Approximate values from a learned model (not first-principles results).

Calculations on an Y(0001)/MgSiN$_2$(100) (β-NaFeO2 type) stack with ML-r2SCAN+rVV10 (remark: this method failed a lab check) yield a work of separation of 2.74 J/m². Calculations on a Sb(0001)/Si-terminated La$_2$SiO$_5$(010) (X1 oxyorthosilicate type) stack with ML-r2SCAN+rVV10 (remark: this method failed a lab check) yield a work of separation of 0.33 J/m². With ML-r2SCAN+rVV10, we obtain for a K(110)/B-terminated AlB$_2$(0001) (aluminium diboride type) stack (remark: this method failed a lab check) a work of separation of 1.56 J/m². Calculations on a Cu(001)/CaF$_2$(110) (fluorite type) stack with ML-r2SCAN+rVV10 (remark: this method failed a lab check) yield a work of separation of 0.53 J/m². With ML-r2SCAN+rVV10, we obtain for a Cu(111)/MoB$_2$(01−12) (rhombohedral MoB$_2$ type) stack (remark: this method failed a lab check) a work of separation of 3.26 J/m². Calculations on a CuPd(110)/TiSi$_2$(001) (C49 structure) stack with ML-r2SCAN+rVV10 (remark: this method failed a lab check) yield a work of separation of 3.78 J/m². Calculations on a Pt(001)/Ca-terminated CaZrO$_3$(010) (orthorhombic perovskite type) stack with ML-r2SCAN+rVV10 (remark: this method failed a lab check) yield a work of separation of 1.50 J/m². Calculations on a Rh(111)/MoC(10−11) (tungsten carbide type) stack with ML-r2SCAN+rVV10 (remark: this method failed a lab check) yield a work of separation of 4.62 J/m².